A fitted model's guesses for possibly hypothetical materials (not simulated directly):

- C$_{17}$H$_{11}$NO$_4$ (space group P-1): ML-r²SCAN+rVV10 CBM effective mass 7.3 m0
- Sc$_3$Tl$_3$PoSe$_3$S$_2$ (space group R-3m): ML-r²SCAN+rVV10 CBM effective mass 0.77 m0